compound & space group & method & compression modulus [GPa] \\
\hline
Pb2SnSe4 & P21/c & ML-r2SCAN meta-GGA & 19.4 \\
rhombohedral La$_{2}$SnTe$_{3}$Se & R3m & ML-r2SCAN meta-GGA & 22.1 \\
CsIr8Zn2Al4Sb2 & P4/mmm & ML-r2SCAN meta-GGA & 82 \\
monoclinic CdBO$_{2}$(OH) & P2$_{1}$/c & ML-r2SCAN meta-GGA & 96 \\